Neither calculated nor measured, every value below is a machine-learned model's estimate of what the named method would find. Some random noise has been added.

In the surrogate HSE06 description of Ag on Ge's site next to interstitial Nb in zinc-blende SiGe (F-43m, an ordered alloy), the binding energy of the complex (> 0 is attractive) for neutral defects is 1.8 eV.
With surrogate HSE06, the E_bind (energy cost of separating the pair) for neutral pair from neutral constituents for zirconium incorporated on the germanium sublattice next to sulfur in an interstitial position (Zr_Ge–Sᵢ) in zinc-blende Si₀.₅Ge₀.₅ (an ordered alloy) is 2.6 eV.
In the surrogate HSE06 description of the vacancy-dopant cluster Ga2C2V in α-Ge (remark: all defects neutral), the overall binding energy is 1.2 eV.
Property: overall cluster binding energy (all species neutral, positive when more stable than the fully separated parts); system: a vacancy decorated with two Si and two Al on adjacent substitutional sites in diamond-cubic Ge (Fd-3m); surrogate HSE06 value: 1.14 eV.
With exchange and correlation described by surrogate HSE06, the pair binding energy for neutral pair from neutral constituents (> 0 is attractive) for a pair made of a substitutional lithium impurity at the germanium site and a substitutional tungsten impurity at the silicon site in zinc-blende SiGe (ordered alloy) is about 2.4 eV.
Based on surrogate HSE06, the Eb (positive if bound) for neutral pair from neutral constituents for the complex formed by substitutional Ru and substitutional Cr in diamond cubic Si is estimated at 1.22 eV.
Estimated binding energy (positive if they attract) (between neutral defects) for a cadmium–zirconium defect pair (Cd_Si–Zr_Ge) in zincblende Si0.5Ge0.5 (F-43m, ordered mixed crystal) (surrogate HSE06): 1.0 eV.
